Estimates from a network trained on simulations for materials that may not exist.

According to ML-r2SCAN+rVV10, RbBi4O6At in P-1 has an E(VB) − E(VB−1) of 0.21 eV.